1. monoclinic GaSi₄C₄P(1 0 0) in #5: ML-r2SCAN ionization potential 5.32 eV
2. orthorhombic Ba₂AgIr₂Au₂O₉ in #31: ML-r2SCAN incompressibility 108 GPa
3. amorphous Si50Al43B7 oxynitride with 16% N: ML-r2SCAN (remark: a learned potential made the glass) zero-frequency dielectric constant 6.22
4. V4Mn5Zn in P4/mmm: ML-r2SCAN intraband plasma frequency 3.65 eV
5. Sr3GeO in I4/mcm, (100) surface, from the bulk band edges: ML-HSE06 ionization potential 1.72 eV
6. Li₂S(111) (Fm3̄m)/Ca₃Ti₂O₇(100) (Cmc2₁) interface, lattice match 2: ML-r²SCAN+rVV10 (remark: this method failed a lab check) work of separation per unit area 0.92 J m-2
7. tetragonal La₂Fe₄ZnSi₃ in #115: ML-r2SCAN predicted electronic band gap 0.00 eV
8. amorphous Fe58Nb23P11Sc8: ML-r2SCAN (remark: a learned potential made the glass) gravimetric density 7.13 g/cm³
9. hexagonal Fe₁₁O₁₆ in #186: an ML model of an optimally tuned hybrid predicted electronic band gap 1.18 eV
10. MgB₂ in contact with SiGe(100): ML-r2SCAN specific interfacial energy 0.93 J m-2
11. trigonal Ba₄Sr₁₂Bi₃RhO₂₄ in #150: ML-r2SCAN ΔE_f -2.50 eV per atom
12. amorphous In50Ge18Sn17Si15 oxide: ML-r2SCAN (remark: a learned potential made the glass) zero-frequency dielectric constant 12.4
13. Fm-3m Tl2PtCl6(110) on F-43m BAs(110): ML-r²SCAN+rVV10 with HSE06 band edges valence-band edge of Tl₂PtCl₆ above that of BAs -1.57 eV
14. orthorhombic ScNbP in #62: ML-r2SCAN predicted electronic band gap 0.00 eV
15. Cu₃Au(111)/LaGaO₃(120) (orthorhombic perovskite type): ML-r²SCAN+rVV10 (remark: this method failed a lab check) interface separation energy 1.05 J m-2
16. tetragonal BaNi₂As₂ in #139: ML-r2SCAN average linear thermal expansion coefficient at 300 K 16.3 ppm/°C